1. GaZrO4 [P2/c], neutral O vacancy, O-rich: ML-DFT-r2SCAN E_f 0.12 eV
2. Ga₅As₃Se₃ [Cm], neutral vacancy on the Se sublattice, Se-rich: ML-r²SCAN+rVV10 E_f 2.43 eV
3. AuB26N27 [Cm], neutral N vacancy, N-rich: ML-DFT-r2SCAN E_f 4.53 eV
4. AlGaHgSe₄ [I4̄], neutral vacancy on the Se sublattice, Se-rich: ML-r²SCAN+rVV10 E_f 2.29 eV
5. OsRuSi₄ [Cm], neutral vacancy on the Os sublattice, Os-rich: ML-DFT-r2SCAN E_f 3.35 eV
6. ZrO₂ [Pbca], neutral vacancy on the O sublattice, O-rich: ML-DFT-r2SCAN E_f 6.36 eV
7. Ce₄N₃ [Pm3̄m], neutral vacancy on the N sublattice, N-rich: ML-DFT-r2SCAN E_f 3.90 eV
8. InNaO₂ [R3̄m], neutral vacancy on the O sublattice, O-rich: ML-DFT-r2SCAN E_f 4.82 eV
9. SnMg₃O [Pm3̄m], neutral vacancy on the O sublattice, O-rich: ML-r²SCAN+rVV10 E_f 6.09 eV
10. Ga₂Be₃Si₃O₁₂ [Ia3̄d], neutral vacancy on the O sublattice, O-rich: ML-r²SCAN+U E_f 6.27 eV
11. Ga₆Ge₅ [R3̄c], neutral vacancy on the Ga sublattice, Ga-rich: ML-DFT-r2SCAN E_f 1.39 eV
12. In₂Mg₂O₅ [Ima2], neutral vacancy on the Mg sublattice, Mg-rich: ML-DFT-r2SCAN E_f 8.31 eV
13. Ga₇BN₈ [Cm], neutral vacancy on the Ga sublattice, Ga-rich: ML-DFT-r2SCAN E_f 6.23 eV
14. Ta₃GeC [Pm3̄m], neutral vacancy on the C sublattice, C-rich: ML-DFT-r2SCAN E_f 0.55 eV
15. PtLa₆Sr₂N₄ [Imm2], neutral vacancy on the Pt sublattice, Pt-rich: ML-DFT-r2SCAN E_f 2.60 eV
16. Cu₃K₂RbP₂ [R3̄m], neutral vacancy on the K sublattice, K-rich: ML-DFT-r2SCAN E_f 1.73 eV
17. RuBaO₃ [C222₁], neutral vacancy on the Ba sublattice, Ba-rich: ML-DFT-r2SCAN E_f 6.45 eV
18. Zr₇Y₂P₁₀ [C2/m], neutral vacancy on the Zr sublattice, Zr-rich: ML-DFT-r2SCAN E_f 3.99 eV
19. ScSr₂F₇ [P2₁/c], neutral vacancy on the Sr sublattice, Sr-rich: ML-DFT-r2SCAN E_f 14.88 eV
20. Os₂ReVTi₈B₁₂ [P2/m], neutral vacancy on the vanadium sublattice, V-rich: ML-DFT-r2SCAN E_f 3.64 eV
21. Ni₃Cr [Pm3̄m], neutral vacancy on the Cr sublattice, Cr-rich: ML-DFT-r2SCAN E_f 1.85 eV
22. Ga3InP4 [I-42m], neutral In vacancy, In-rich: ML-DFT-r2SCAN E_f 4.58 eV
23. TiMoAl2 [Immm], neutral Al vacancy, Al-rich: ML-DFT-r2SCAN E_f 2.61 eV
24. WTePo [Pbca], neutral vacancy on the Te sublattice, Te-rich: ML-r²SCAN+rVV10 E_f 2.64 eV
25. W₂AgYO₈ [P1̄], neutral vacancy on the W sublattice, W-rich: ML-DFT-r2SCAN E_f 11.68 eV
26. Ga₂V [R3̄m], neutral vacancy on the vanadium sublattice, V-rich: ML-DFT-r2SCAN E_f 1.33 eV
27. LaC₆N₉ [Cmcm], neutral vacancy on the C sublattice, C-rich: ML-DFT-r2SCAN E_f 0.76 eV
28. Al₄CoBiTl₂O₁₂ [Immm], neutral vacancy on the O sublattice, O-rich: ML-DFT-r2SCAN E_f 2.23 eV
29. SrFe2Ge2 [I4/mmm], neutral Sr vacancy, Sr-rich: ML-DFT-r2SCAN E_f 3.34 eV
30. Ti₂ScLiO₆ [P3̄1m], neutral vacancy on the O sublattice, O-rich: ML-DFT-r2SCAN E_f 5.92 eV
31. MgCa₂GeTe [P6₃/mmc], neutral vacancy on the Te sublattice, Te-rich: ML-r²SCAN+rVV10 E_f 4.45 eV
32. VPB [Cmcm], neutral vacancy on the P sublattice, P-rich: ML-DFT-r2SCAN E_f 2.17 eV